Estimated by a model fitted to DFT

Calculations on a N_C substitution next to substitutional Se on the C sublattice in 4H-SiC with estimated HSE06 (remark: shallow levels aren't counted) yield a +3/+1 charge-state transition energy above the VBM of 1.96 eV. With ML-HSE06, we obtain for the first-neighbour pair formed by one Y atom in place of a host B atom and Ca occupying one B site in cubic BN an energy lowering upon pairing, Ca_B(-1) + Y_B(0) → Ca_B–Y_B(-1) of 0.26 eV.